# Output of a DFT surrogate for possibly hypothetical materials

ML-r2SCAN+rVV10 predicts that TiN(001) on IrO2(110) (rutile structure) (remark: this method failed a lab check) has a reversible work per unit area to separate the interface into two free surfaces of 2.96 J/m².

ML-HSE06 with spin-orbit coupling gives orthorhombic AgPbSiTe3 (space group #44) a predicted electronic band gap of 0.37 eV.

ML-RPBE predicts that a cubic NiAsSe(110) slab (space group #198) has a RPBE-calculated nitrogen adsorption energy ΔE_N* of 1.59 eV.

ML-r2SCAN with HSE06 band edges predicts that a bismuth atom occupying a thallium lattice site (Bi_Tl) in orthorhombic TlTaS3 (space group #62) (remark: further charges may be stable) has a (0/+1) charge transition level above the VBM of 1.09 eV.

an ML model of the study of a defect (r2SCAN, against HSE06's band edges, with one trapped carrier's self-interaction removed) predicts that Fe on Al's site in AgAlS2 (space group Pna21) (remark: further charges may be stable) has an E_form (mid-gap Fermi level, growth conditions favoring the defect) of 0.22 eV.

ML-r2SCAN+U gives K2Mg3V3AgO12 (space group P1) a predicted electronic band gap of 3.04 eV.

ML-r2SCAN with HSE06 band edges gives PdCu on AlN(000-1) (remark: this method failed a lab check) an electron barrier height of 3.83 eV.

ML-r2SCAN predicts that monoclinic CaBeB4O8 (space group #9) has an electronic part of the relative permittivity at the r²SCAN level of 2.90.

an ML model of the study of a defect (r2SCAN, against HSE06's band edges) gives a beryllium atom occupying an aluminum lattice site (Be_Al) in tetragonal Al2SiTe (space group #122) (remark: further charges may be stable) an E_form (mid-gap Fermi level, growth conditions favoring the defect) of 0.96 eV.

ML-HSE06 predicts that monoclinic Rb3Bi2SbTe6 (space group #12) has a high-frequency dielectric constant of 10.5.

ML-r2SCAN gives cobalt on AlGaN2 (000-1) a specific interface energy γi of 2.92 J/m².

ML-HSE06 predicts that amorphous Al oxynitride with 27% N (remark: a learned potential made the glass) has a predicted Eg including tail states of 3.95 eV.

ML-r2SCAN+rVV10 predicts that a cobalt aluminide (110) coating on Ca-ended calcium titanate (010) (remark: this method failed a lab check) has a reversible work per unit area to separate the interface into two free surfaces of 1.08 J/m².

ML-r2SCAN gives a rhombohedral Li8Al3Si9Bi7O37(0001) slab (space group #148) an ionization energy of 5.12 eV.

ML-r2SCAN+U and HSE06 predicts that triclinic FeW7(P2O7)8 (space group #2) has an εs of 7.7.

ML-r2SCAN with HSE06 band edges predicts that a hafnium atom occupying a tantalum lattice site (Hf_Ta) in monoclinic CaAlTaO5 (space group #15) (in the growth that favours it most) (remark: further charges may be stable) has a defect formation energy at mid-gap of 0.01 eV.

ML-r2SCAN gives an orthorhombic CoSbO4(110) slab (space group #63) (from the bulk band edges) an ionization energy of 8.26 eV.

ML-r2SCAN predicts that amorphous Zn0.5Hf0.35In0.08W0.07O1.53 (remark: a learned potential made the glass) has a static dielectric constant ε0 of 16.8.

ML-PBE0 predicts that hexagonal Li2O2 (dilithium peroxide) (space group #194) has an E_form of -1.41 eV per atom.

ML-r2SCAN+rVV10 and HSE06 gives Tl2WO6 (space group P321) an εs of 28.1.

ML-HSE06 gives monoclinic GeCrVO5 (space group #15) a predicted electronic band gap of 2.68 eV.

ML-r2SCAN+rVV10 with HSE06 band edges predicts that YPd3 (100)/MgAl2C2 (0001) (remark: this method failed a lab check) has an electron barrier height of 1.83 eV.

ML-r2SCANh gives orthorhombic Nb2O5 (diniobium pentoxide) (space group #55) a high-frequency dielectric constant of 4.74.

ML-r2SCAN gives a neutral vacant vanadium site (Va_V) in hexagonal Hf6V9ReSi13W2 (space group #194) (V-rich) a ΔEf of 2.05 eV.